Estimates for ideal, clean interfaces

{"compound": "tetragonal YB4(001) deposited on α-ZnAl2S4(100)", "method": "ML-predicted r2SCAN+rVV10", "remark": "this method failed a lab check: work of separation", "ideal work of separation [J m-2]": 2.16}
{"compound": "hexagonal TaSi2(10-11) deposited on cubic LiI(111)", "method": "ML-predicted r2SCAN+rVV10", "remark": "this method failed a lab check: work of separation", "ideal work of separation [J m-2]": 0.5}